Estimated by a model fitted to DFT

{"compound": "periclase (magnesium monoxide)", "system": "complex of a Cl interstitial defect and a H interstitial defect", "method": "surrogate HSE06", "complex binding energy ((Cl_{i}-H_{i})[0] from Cl_{i}[-1] + H_{i}[+1], positive = bound) [eV]": 1.51}
{"compound": "alpha-quartz germanium oxide", "space_group": "No. 152", "system": "complex of a Mg atom occupying a Ge lattice site and a F interstitial defect", "method": "ML-HSE06", "complex binding energy ((Mg_{Ge}-F_{i})[+1] from Mg_{Ge}[0] + F_{i}[+1], positive = bound) [eV]": 1.79}
{"compound": "ordered Hf0.5Zr0.5O2", "space_group": "No. 7", "system": "complex of a Ti atom occupying a Zr lattice site and a Zn atom occupying a Zr lattice site, long-range-ordered alloy", "method": "ML-estimated HSE06", "complex binding energy (Fermi energy at the conduction band edge, positive = bound) [eV]": -0.57}
{"compound": "zinc-blende Si0.5Ge0.5", "space_group": "No. 216", "system": "complex of an Au atom occupying a Ge lattice site and a B atom occupying a Si lattice site, long-range-ordered alloy", "method": "estimated HSE06", "complex binding energy (neutral pair from neutral constituents, positive = bound) [eV]": 0.44}